Approximate values: calculated results with some random noise added.

Entry for the 2D heterostructure LaOCl/CH (remark: this method failed a lab check: barrier for holes): approximate r²SCAN+rVV10 with HSE06 band edges barrier height for holes going from CH to LaOCl = about 2.88 eV.
Note that the approximate r²SCAN+rVV10 with HSE06 band edges barrier height for holes going from HfS2 to phosphorene for the 2D heterostructure phosphorene/HfS2 (remark: this method failed a lab check: barrier for holes) is about -1.19 eV.
Entry for the 2D heterostructure SnS/BiITe (remark: this method failed a lab check: barrier for holes): approximate r²SCAN+rVV10 with HSE06 band edges barrier height for holes going from BiITe to SnS = about -0.9 eV.
We report the approximate r²SCAN+rVV10 with HSE06 band edges barrier height for holes going from HfNCl to Mo0.75W0.25Se2 for the 2D heterostructure W0.25Mo0.75Se2/HfNCl (remark: this method failed a lab check: barrier for holes) as about -2.5 eV.
For HfSeS on WSeTe (remark: unreliable, as it has next to no gap; this method failed a lab check: barrier for holes), the barrier height for holes going from WSeTe to HfSeS expected from approximate r²SCAN+rVV10 with HSE06 band edges is 1.5 eV.
With the approximate r²SCAN+rVV10 with HSE06 band edges functional, the barrier height for holes going from MoSe2 to WTe2 for the 2D heterostructure WTe2/MoSe2 (remark: this method failed a lab check: barrier for holes) works out to -0.42 eV.
